an ML model of a learned potential gives Ga$_{12}$Ge$_{9}$Sb$_{20}$S$_{59}$ glass (at.%) a mass per unit volume of 3.69 g/cm3.
an ML model of a learned potential predicts that Al$_{2}$O$_{3}$–La$_{2}$O$_{3}$–Ta$_{2}$O$_{5}$–SiO$_{2}$ glass (46.3 mol% Al$_{2}$O$_{3}$, 30.6 mol% La$_{2}$O$_{3}$, 8.3 mol% Ta$_{2}$O$_{5}$, 14.8 mol% SiO$_{2}$) has a mass per unit volume of 4.77 g/cm3.
an ML model of a learned potential gives amorphous Ti59Si26Ru15 oxide a mass per unit volume of 3.65 g/cm3.
an ML model of a learned potential predicts that Y$_{2}$O$_{3}$–GeO$_{2}$–La$_{2}$O$_{3}$ glass (35.6 mol% Y$_{2}$O$_{3}$, 48.5 mol% GeO$_{2}$, 15.9 mol% La$_{2}$O$_{3}$) has a mass per unit volume of 5.00 g/cm3.
an ML model of a learned potential gives amorphous Si56Mg40Ti4 oxynitride with 25% N a mass per unit volume of 2.74 g/cm3.
an ML model of a learned potential gives Al$_{2}$O$_{3}$–Sc$_{2}$O$_{3}$–SiO$_{2}$ glass (39.3 mol% Al$_{2}$O$_{3}$, 39.3 mol% Sc$_{2}$O$_{3}$, 21.4 mol% SiO$_{2}$) a mass per unit volume of 3.26 g/cm3.
an ML model of a learned potential gives SiO$_{2}$–MgO glass (55 mol% SiO$_{2}$, 45 mol% MgO) a mass per unit volume of 2.55 g/cm3.
an ML model of a learned potential gives Ge$_{20}$Sb$_{10}$Se$_{21}$S$_{49}$ glass (at.%) a mass per unit volume of 3.26 g/cm3.
an ML model of a learned potential predicts that As$_{22}$Sb$_{5}$Te$_{65}$Se$_{8}$ glass (at.%) has a mass per unit volume of 5.54 g/cm3.
an ML model of a learned potential gives amorphous As60Sc40 oxynitride with 40% N a mass per unit volume of 4.18 g/cm3.
an ML model of a learned potential predicts that SiO$_{2}$–MgO–Ta$_{2}$O$_{5}$ glass (69.4 mol% SiO$_{2}$, 26.9 mol% MgO, 3.6 mol% Ta$_{2}$O$_{5}$) has a mass per unit volume of 2.80 g/cm3.
an ML model of a learned potential predicts that Al$_{0.65}$Si$_{0.35}$O$_{1.37}$N$_{0.2}$ glass has a mass per unit volume of 2.76 g/cm3.
an ML model of a learned potential predicts that Ge$_{20}$Si$_{8}$Se$_{33}$S$_{39}$ glass (at.%) has a mass per unit volume of 2.83 g/cm3.
an ML model of a learned potential predicts that S$_{50}$As$_{25}$Se$_{25}$ glass has a mass per unit volume of 3.15 g/cm3.
an ML model of a learned potential predicts that amorphous Sb38Pd19S43 has a mass per unit volume of 4.52 g/cm3.
an ML model of a learned potential predicts that Ge$_{24}$Sb$_{13}$Te$_{30}$Se$_{33}$ glass (at.%) has a mass per unit volume of 4.97 g/cm3.
an ML model of a learned potential gives amorphous Si83Al8Mg5La4 oxide a mass per unit volume of 2.41 g/cm3.
an ML model of a learned potential predicts that Sc$_{2}$O$_{3}$–Ga$_{2}$O$_{3}$–La$_{2}$O$_{3}$ glass (61 mol% Sc$_{2}$O$_{3}$, 27 mol% Ga$_{2}$O$_{3}$, 12 mol% La$_{2}$O$_{3}$) has a mass per unit volume of 4.38 g/cm3.
an ML model of a learned potential predicts that amorphous Sb oxynitride with 20% N has a mass per unit volume of 5.02 g/cm3.
an ML model of a learned potential predicts that Si$_{21}$As$_{27}$Sb$_{22}$S$_{30}$ glass (at.%) has a mass per unit volume of 3.60 g/cm3.
an ML model of a learned potential predicts that amorphous Ga34As10Se56 has a mass per unit volume of 4.50 g/cm3.
an ML model of a learned potential predicts that amorphous Al53As39Mg8 oxide has a mass per unit volume of 3.30 g/cm3.
an ML model of a learned potential gives amorphous Si43Al34Y23 oxide a mass per unit volume of 3.16 g/cm3.
an ML model of a learned potential gives Ta$_{2}$O$_{5}$–Al$_{2}$O$_{3}$–SiO$_{2}$ glass (61.3 mol% Ta$_{2}$O$_{5}$, 27.4 mol% Al$_{2}$O$_{3}$, 11.3 mol% SiO$_{2}$) a mass per unit volume of 5.61 g/cm3.